Estimated by a model fitted to DFT

strontium oxide (100) (Fm3̄m)/thallium tetrafluoroaluminate (001) (P4/mmm) / ML-r2SCAN+rVV10 / work of separation 0.44 J/m2
Pnma YCuS2(100) on P4mm PbTiO3(100) / ML-r2SCAN+rVV10 / work of separation 1.18 J/m2
Co(0001) on TaN-ended TaN(10−11) (tungsten carbide structure) / ML-r2SCAN+rVV10 (remark: this method has passed no lab check, and failed one on pairs that react) / work of separation 3.79 J/m2
Fm-3m YSe(100) on Pnma ZrPtGe(101) / ML-r2SCAN+rVV10 / work of separation 1.83 J/m2
I4/mmm TiAl3(001) on Im-3 IrAs3(100) / ML-r2SCAN+rVV10 (remark: this method failed a lab check: work of separation) / work of separation 2.48 J/m2
ZrNi₃(0001) (P6₃/mmc)/lead(II) oxide (100) (Pbcm) / ML-r2SCAN+rVV10 (remark: this method failed a lab check: work of separation) / work of separation 1.26 J/m2
gallium(111) (Cmce)/Zr₃Te(101) (I4̄) / ML-r2SCAN+rVV10 / work of separation 2.74 J/m2
zirconium dodecaboride (110) (Fm3̄m)/titanium disilicide (010) (Cmcm) / ML-r2SCAN+rVV10 / work of separation 3.93 J/m2
Nb₃Al₂C(100) (P4₁32)/molybdenum phosphide (101̄0) (P6̄m2) / ML-r2SCAN+rVV10 / work of separation 3.26 J/m2
tungsten mononitride (0001) (P6̄m2)/barium titanate (100) (Amm2) / ML-r2SCAN+rVV10 (remark: this method failed a lab check: work of separation) / work of separation 2.88 J/m2
platinum diselenide (0001) (P3̄m1)/calcium cyanamide (011̄2) (R3̄m) / ML-r2SCAN+rVV10 (remark: this method failed a lab check: work of separation) / work of separation 0.33 J/m2
P-3m1 Ta2C(01-11) on C2/c Cu6Sn5(100) / ML-r2SCAN+rVV10 / work of separation 2.64 J/m2
scandium trialuminide (100) (Pm3̄m)/lanthanum monotelluride (100) (Fm3̄m) / ML-r2SCAN+rVV10 / work of separation 1.26 J/m2
BaMoO₃(100) (Pm3̄m)/NbRuSb(100) (F4̄3m) / ML-r2SCAN+rVV10 (remark: this method failed a lab check: work of separation) / work of separation 1.66 J/m2
pentamolybdenum trisilicide (101) (I4/mcm)/NdCd(111) (Pm3̄m) / ML-r2SCAN+rVV10 / work of separation 3.08 J/m2
LiGa(110) (Fd3̄m)/CdZnTe₂(100) (P4̄m2) [zincblende (110)] / ML-r2SCAN+rVV10 (remark: this method failed a lab check: work of separation) / work of separation 1.06 J/m2